Properties predicted by machine learning for materials that may not exist.

## K$_{2}$PdS$_{2}$ (No. 3)
ML-DFT-r2SCAN results
bulk modulus: 33.4 GPa

## amorphous Si90Mg10 oxide
ML-DFT-r2SCAN results
remark: a learned potential made the glass
formation energy: -2.91 eV/atom